Compound & Symmetry & Method & Fraction of incident sunlight absorbed by an opaque specimen [%] \\
\hline
Ca$_3$Si$_4$Ni$_5$Te & P3m1 & ML-r2SCAN & 46.0 \\
YHfZr$_2$Sc$_2$N$_6$ & Fd-3m & ML-r2SCAN & 33.7 \\
V-Rh-Pt compound VRh$_8$Pt$_2$ & P-1 & ML-r2SCAN & 19.9 \\
SrZn2Al4 & Cmmm & ML-r2SCAN & 26.7 \\
Mg$_{10}$ZnCoF$_2$ (magnesium zinc cobalt fluoride) & P-31m & ML-r2SCAN & 29.4 \\
Ta5Ga2As & Aea2 & ML-r2SCAN & 44.4 \\
Zn$_2$Cd$_2$Co$_4$Os$_3$Au & P2 & ML-r2SCAN & 37.4 \\
Nb$_5$B$_4$Mn & P4/mmm & ML-r2SCAN & 42.0 \\
La6Zn7Fe22B6 & R3m & ML-r2SCAN & 40.7 \\
NbF (niobium fluoride) & Pnma & ML-r²SCAN+rVV10 & 56.0 \\
Mg4NiAg2 & R-3m & ML-r2SCAN & 27.1 \\
Y-Cu-Al-V compound YCuAl$_4$V$_2$ & P4/mmm & ML-r2SCAN & 46.0 \\
NiPtCuZn & F-43m & ML-r2SCAN & 36.2 \\
Heusler Co$_2$NbSn & - & ML-r2SCAN & 50.2 \\
La-Ir-Hg compound La$_3$Ir$_4$Hg$_4$ & Immm & ML-r2SCAN & 40.7 \\
K$_3$Ti$_4$(CN$_2$)$_8$ & P-3m1 & ML-r2SCAN & 84.1 \\
Zn-In-Ag compound ZnInAg & C2/m & ML-r2SCAN & 18.5 \\
Pd-Au compound Pd$_5$Au$_7$ & Cmmm & ML-r2SCAN & 34.4 \\
BiMn$_6$O$_8$(PO$_4$) & P4/mbm & ML-r²SCAN+U & 79.4 \\
Li-Mg-Zr-Al compound LiMg$_8$Zr$_{12}$Al$_3$ & P4/nmm & ML-r2SCAN & 38.5 \\
Sr-Mn-Pd-Pb compound Sr$_3$MnPd$_8$Pb$_6$ & P4/nmm & ML-r2SCAN & 38.1 \\
HfPdGe (hafnium palladium germanide) & P-62m & ML-r2SCAN & 49.2 \\
Zr-Ta-Os-Rh compound Zr$_5$TaOs$_2$Rh$_4$ & P4/nmm & ML-r2SCAN & 42.0 \\
CdMg$_2$YSe$_4$ (cadmium magnesium yttrium selenide) & I222 & ML-r²SCAN+rVV10 & 77.0 \\
Zr$_2$BiAs (zirconium bismuth arsenide) & P6$_3$/mmc & ML-r2SCAN & 47.9 \\
CaSn$_2$RhO$_8$ (calcium tin rhodium oxide) & Cmmm & ML-r2SCAN & 71.6 \\
BaSr2Y4ZnAg7 & C2/m & ML-r2SCAN & 39.0 \\
Pt-Pd-Ga compound Pt$_5$Pd$_9$Ga$_7$ & Amm2 & ML-r2SCAN & 38.4 \\
InTi2N3 & P-3m1 & ML-r2SCAN & 51.0 \\
Pt-Cu-Ga compound Pt$_2$Cu$_3$Ga$_8$ & Cmmm & ML-r2SCAN & 28.0 \\
Sr$_5$Ca$_4$LaIn$_2$Ge$_4$Ir$_4$ & P-43m & ML-r2SCAN & 51.8 \\
AuSb3S & P21/m & ML-r²SCAN+rVV10 & 34.8 \\